Properties predicted by machine learning for materials that may not exist (not calculations):

[ML-HSE06] InGa3N4 (P-43m), O on N's site (remark: further charges may be stable): transition level ε(+/0) measured down from the CBM = 0.0 eV
[ML-r2SCAN shifted to the HSE06 gap] orthorhombic Ag2Br2O6Se2Sn (Cmcm): Abbe value = 21